Read every value below as a machine-learned estimate of what the stated method would give, not as a calculation or measurement. Some random noise has been added.

The ML-estimated hybrid DFT (HSE06) binding energy (positive if they attract) (between neutral defects) for Cl on C's site next to La on Si's site in 3C-SiC (F-43m) is 2.88 eV.
Density functional theory with ML-estimated DFT (r2SCAN) puts the work of separation after relaxation for the Ca(111)/ScB2(10-11) interface after the addition of 1.2e15 Al atoms per square centimetre (remark: not checked against measurements) at about 1.6 J/m2.
The attachment energy (one extra neutral interstitial joining a neutral cluster, positive if bound) for the F_i defect held at a vacancy decorated with one Sb on adjacent substitutional sites in Ge (germanium), according to ML-estimated hybrid DFT (HSE06), is 1.58 eV.
Modelling Sc(0001) bonded to B-terminated ZrB2(0001) with 13.2 Zr atoms per square nanometre in between (remark: not checked against measurements) with ML-estimated DFT (r2SCAN), one finds that the relaxed work of separation (impurity left on the energetically preferred surface) is 3.5 J/m2.
